According to ML-r2SCAN+rVV10 shifted to the HSE06 gap, C₅H₆AuBrN₄O₆ (space group P1̄, No. 2) has a predicted blueshift of the absorption onset from the bandgap of 0.07 eV. At the ML-r²SCAN level, MnCu3P4O12 (space group Im-3) shows a highest magnetic moment on any atom of 4 Bohr magnetons. At the ML-r2SCAN with HSE06 band edges level, a substitutional Ti impurity at the Y site in YOF (space group P4/nmm, No. 129) (remark: further charges may be stable) shows an E_CBM - E(+/0) of 3.3 eV. According to ML-r2SCAN shifted to the HSE06 gap, Na7Li4CaMg7As9 (space group Cm) has a long-wavelength index of refraction of 2.7. According to ML-r²SCAN, Rb₃Nb₃O₁₂B₂ (space group P31m, No. 157) has a basal-plane hole effective mass of 7 m_0. At the ML-r²SCAN level, Ag5GeAs3 (space group Cm) shows a net spin moment of 0.00 μ_B/atom. At the ML-r2SCAN+U level, MoSnFeO₆ (space group P4₂nm, No. 102) (at 300 K) shows a median τ_ph (heat carriers) of 12 ps. According to ML-r²SCAN, La₃Mg₁₈Sc₃Te₄Ru₂Au₁₂ (space group R3̄m, No. 166) has a real part ε_1 of the complex permittivity for 633 nm light of -3.